Surrogate-model predictions

We ran ML-predicted HSE06 on As_i diffusion in SiC [F-43m] (3C, q=+3) and found that its migration barrier is 3.45 eV.

When vacancy-mediated Ti diffusion on the Zr sublattice in ZrO2 [P4_2/nmc] (tetragonal, q=-4) is calculated with estimated r²SCAN, the migration barrier is 3.02 eV.